Surrogate-model predictions

We ran surrogate r2SCAN on migration of interstitial iron in BeO [P63mc] (wurtzite, charge +2) and found that its energy barrier for diffusion (excluding formation) is 1.8 eV.